Learned estimates of DFT results

an ML model of the study of adsorption in HSE06 (starting from r²SCAN's structures) predicts that the Zr2CdAs(0001) surface (P63/mmc) has a ΔE_H* (HSE06) of -1.5 eV.
ML-RPBE gives the AlVO4(010) surface (P2/c) a DFT-RPBE adsorption energy E_ads of H of -0.8 eV.
an ML model of the study of adsorption in HSE06 (starting from r²SCAN's structures) predicts that the Ag8Zr27N24(11-20) surface (R32) has a ΔE_ads(OH) at the HSE06 level of -2.1 eV.
an ML model of the study of adsorption in HSE06+D4 (starting from r²SCAN's structures) predicts that the (0001) surface of Mg2Ag (P63/mmc) has a HSE06+D4 adsorption energy of chlorine of -2.2 eV.
ML-BEEF-vdW, on RPBE's structures gives the AgCu2SbSe4(102) surface (I-42m) an E_ads(N) from BEEF-vdW of 2.1 eV.
ML-BEEF-vdW, on RPBE's structures gives the (10-14) surface of La3Co2Ni7 (R-3m) an E_ads(H) from BEEF-vdW of -0.7 eV.
ML-RPBE gives the Ba2Sr2SnGeTe6(100) surface (P-1) a DFT-RPBE adsorption energy E_ads of N of 1.5 eV.
ML-RPBE gives the Hf5ZrSc2N6(20-23) surface (P-62c) a DFT-RPBE adsorption energy E_ads of H of -1.1 eV.
ML-DFT (r2SCAN) gives the HfTi2AgN(110) surface (P4/mmm) an E_ads of OOH (r2SCAN) of 1.3 eV.
an ML model of the study of adsorption in HSE06 (starting from r²SCAN's structures) gives the TlCuS(010) surface (Cmcm) a ΔE_O* (HSE06) of 2.2 eV.
ML-RPBE gives the (10-13) surface of Hf2UB6 (P6/mmm) a DFT-RPBE adsorption energy E_ads of N of -1.9 eV.
an ML model of the study of adsorption in HSE06+D4 (starting from r²SCAN's structures) gives the Sr2Zn2O2TeS(0001) surface (P3m1) a HSE06+D4 adsorption energy of hydrogen of 0.3 eV.
ML-RPBE gives the Hf8AlFePd3(100) surface (P41212) a DFT-RPBE adsorption energy E_ads of H of -0.9 eV.
ML-DFT (r2SCAN) gives the (001) surface of Fe9AlSi2 (P4/mmm) an O adsorption energy (r2SCAN) of -1.0 eV.
ML-RPBE gives the (100) surface of PNTe (P1) a DFT-RPBE adsorption energy E_ads of S of 0.2 eV.
ML-DFT (r2SCAN) gives the HfCr2(110) surface (I4/mmm) a H adsorption energy (r2SCAN) of -1.1 eV.